Estimated by a model fitted to DFT

- monoclinic HfO2 [P21/c], Al_Hf-Lu_Hf complex: estimated HSE06 pair binding energy for a Fermi level at mid-gap -0.01 eV
- silicon, Co atom at an interstitial site beside a S_Si substitution: estimated HSE06 pair binding energy at total charge +1 0.9 eV
- theta-Al2O3, H_i defect directly beside a single Sn atom replacing Al: surrogate HSE06 binding energy (positive if they attract) (Sn_Al(-1) + H_i(-1) → Sn_Al–H_i(-2)) -0.05 eV
- monoclinic Ga2O3, substitutional Zr on the Ga site adjacent to the vanadium interstitial: surrogate hybrid DFT (HSE06) binding energy (positive if they attract) (Zr_Ga(+1) + vanadium_i(0) → Zr_Ga–vanadium_i(+1)) 0.16 eV
- 3C-SiC, complex of a Mg atom occupying a C site and O replacing a C atom: ML-predicted HSE06 association energy for Mg_C(-2) + O_C(+2) → Mg_C–O_C(0) 2.6 eV